Compound & Symmetry & Case & Functional & Remark & Acceptor ionization energy (0/−) [eV] \\
\hline
strontium pyroniobate & P$\bar{1}$ & Vac$_\text{Nb}$ & ML-r²SCAN with HSE06 band edges & further charges may be stable & 2.32 \\
germanium diselenide & Fdd2 & Nb$_\text{Ge}$ & ML-DD-RSH-CAM & further charges may be stable & 2.22 \\
AlSP & P3m1 & Vac$_\text{S}$ & ML-DFT-HSE06 & further charges may be stable & 1.66 \\
Sr2MgBiSb & Cmc21 & Fe on Mg's site & ML-r²SCAN+rVV10 with HSE06 band edges & further charges may be stable & 0.96 \\